Estimates for ideal, clean interfaces

| compound | theory | remark | result |
|---|---|---|---|
| CaMoO4(112)/KSmS2(0001) | surrogate r2SCAN+rVV10 | - | work of interfacial separation 0.33 J/m² |
| Pt(110)/TiN(100) | surrogate r2SCAN+rVV10 | - | work of interfacial separation 2.81 J/m² |
| P2/c ZnWO4(010) on Cmcm CsCuO(010) | surrogate r2SCAN+rVV10 | - | work of interfacial separation 0.42 J/m² |
| Nb3Al2C(110)/Zr5Si3(10-10) | surrogate r2SCAN+rVV10 | - | work of interfacial separation 3.61 J/m² |
| Cd(0001)–YSi(010) interface | surrogate r2SCAN+rVV10 | this method has passed no lab check, and failed one on pairs that react | work of separation (WoS) 1.54 J/m² |
| TiGe2(010)/Pt(111) | surrogate r2SCAN+rVV10 | - | work of interfacial separation 3.75 J/m² |
| I4/m Ti4O5(101) on P63/mmc TaS2(0001) | surrogate r2SCAN+rVV10 | - | work of interfacial separation 2.58 J/m² |
| Cd(0001)–YVO4(100) interface | surrogate r2SCAN+rVV10 | this method failed a lab check: a work of adhesion's change between two substrates | work of separation (WoS) 0.44 J/m² |
| Pt(110)/TaB2(10-11) | surrogate r2SCAN+rVV10 | - | work of interfacial separation 4.2 J/m² |
| Fm-3m YSb(100) on Fm-3m RbH(110) | surrogate r2SCAN+rVV10 | this method failed a lab check: work of separation | work of interfacial separation 0.58 J/m² |
| VRh3(100)/Cu2CdGeTe4(001) | surrogate r2SCAN+rVV10 | this method failed a lab check: work of separation | work of interfacial separation 2.85 J/m² |
| TaGe2(10-10)/Si2N2O(110) | surrogate r2SCAN+rVV10 | this method failed a lab check: work of separation | work of interfacial separation 2.33 J/m² |
| Zr(10-11)/Nb5Ge3(110) | surrogate r2SCAN+rVV10 | - | work of interfacial separation 3.75 J/m² |
| V3B4(001)/TaB(001) | surrogate r2SCAN+rVV10 | - | work of interfacial separation 5.53 J/m² |
| HfO2(011) (Pbca)/Rb2PtC2(10-10) | surrogate r2SCAN+rVV10 | - | work of interfacial separation 0.86 J/m² |
| Hf(0001)/Ti2O(01-11) | surrogate r2SCAN+rVV10 | - | work of interfacial separation 3.53 J/m² |
| HgI2(001)/CuGaTe2(110) | surrogate r2SCAN+rVV10 | - | work of interfacial separation 0.24 J/m² |
| Zr2Ni(211)/CoAl(110) | surrogate r2SCAN+rVV10 | - | work of interfacial separation 3.89 J/m² |
| In2S3(001)/BaMoO4(001) | surrogate r2SCAN+rVV10 | - | work of interfacial separation 0.64 J/m² |
| ThSe(100)/Li(110) | surrogate r2SCAN+rVV10 | - | work of interfacial separation 0.85 J/m² |
| Ge(110)/SiSe2(010) | surrogate r2SCAN+rVV10 | - | work of interfacial separation 0.18 J/m² |
| TiGa3(001)/ZnAs(100) | surrogate r2SCAN+rVV10 | this method failed a lab check: work of separation | work of interfacial separation 1.62 J/m² |
| Ta2Ni(101)/NiSi2(111) | surrogate r2SCAN+rVV10 | - | work of interfacial separation 4.16 J/m² |
| Hf3Ge(100)/LiTl(100) | surrogate r2SCAN+rVV10 | - | work of interfacial separation 2.13 J/m² |